## C4IrSr3 (C2/m, monoclinic)
ML-r2SCAN results
bare plasma frequency ωpl: 2.35 eV

## Ra2AgO3 (Cmcm)
ML-r2SCAN results
shear modulus G: 30.8 GPa

## Br2CaCo2O6Te2 (P2_1, monoclinic)
ML-r2SCAN results
valence-band hole effective mass: 9.6 m_e

## a-GeSbS (atomic ratio Ge:Sb:S = 47:30:23)
ML-r²SCAN+rVV10 results
remark: a learned potential made the glass
modulus of elasticity: 43.3 GPa

## La4Hf6Mg3Zr2In5 (P4mm)
ML-r2SCAN results
B0: 66 GPa

## Zr3Se2S2 (C2/m)
ML-r2SCAN results
remark: without LO-TO splitting
ω_max(Γ): 327 cm^-1

## interface between Al3W and HfO2
ML-r2SCAN results
remark: a learned potential made the glass
work of adhesion Wad for rigid separation: 1.91 J m⁻²

## orthorhombic BaZnOS(010)/cubic SrTiO3(100) heterojunction
ML-r²SCAN+rVV10 with HSE06 band edges results
valence-band edge of BaZnOS above that of SrTiO3: 0.55 eV